A fitted model's guesses (not simulated directly)

With ML-r2SCAN+rVV10 with HSE06 band edges, we obtain for a MgSiAs2(101)/ZnSe(110) junction a valence band step from ZnSe to MgSiAs2 of 0.74 eV.
Calculations on MgGaAlTiN4 (P-421c) with ML-HSE06 hybrid DFT yield an estimated band gap of 3.77 eV.
Calculations on a (10-12) slab of ZrRh2 (P63/mmc) with ML-r2SCAN+rVV10 yield a γ_surf of 2.42 J/m^2.
With ML-r2SCAN+rVV10 with HSE06 band edges, we obtain for P63/mmc Nb2AlC(0001) on R-3m Bi2Se3(0001) (remark: this method failed a lab check) an n-type SBH of -0.60 eV.
Calculations on a (011) slab of Nb3Cd7Ag14F49 (P-1) with ML-r2SCAN+rVV10 yield a γ_surf of 0.45 J/m^2.
Calculations on MnGa(001) on a PdTe(10-10) substrate with ML-r2SCAN+rVV10 (remark: this method failed a lab check) yield an interfacial work of separation of 2.42 J/m^2.
Calculations on the (121) surface of Ti2NbO2N (P4/m) with ML-r2SCAN meta-GGA yield a work function Φ of 3.35 eV.
With an ML model of a dielectric-dependent hybrid+SOC, we obtain for NaSbO3/K0.5Na0.5Nb0.5Sb0.5O3 on LSAT(001) (remark: this method failed a lab check) a conduction band step from NaSbO3 to K0.5Na0.5Nb0.5Sb0.5O3 of 1.75 eV.
Calculations on Hf(0001) on NaTaO3(010) (orthorhombic perovskite structure) with ML-r2SCAN+rVV10 with HSE06 band edges yield an n-type SBH of 0.02 eV.
Calculations on amorphous Si65La27Co8 oxynitride with 35% N with ML-r2SCAN with HSE06's shift (remark: a learned potential made the glass; this method failed a lab check) yield an estimated optical gap E_opt from Tauc extrapolation of 4.28 eV.
With ML-r2SCAN and r2SCAN+rVV10, we obtain for ordered BeTe0.875Se0.125 (F-43m) an optical dielectric constant of 6.69.
With ML-r2SCAN meta-GGA, we obtain for Ti2NbRh (P4/mmm) a formation energy from the elements of -0.46 eV/atom.
Calculations on GdZnBr (C2/m) with ML-r2SCAN+rVV10 yield a bulk elastic modulus of 31.9 GPa.
Calculations on a (21-34) slab of Li8PtO6 (R-3) (from the bulk band edges) with ML-r2SCAN meta-GGA yield an ionisation energy of 4.04 eV.
With an ML model of a learned potential, we obtain for amorphous 51SiO2–49MgO (mol%) a density of 2.60 g/cm^3.
With ML-DFT (PBEsol), we obtain for a (111) slab of LiRuIn2 (Fm-3m) a work function Φ of 3.57 eV.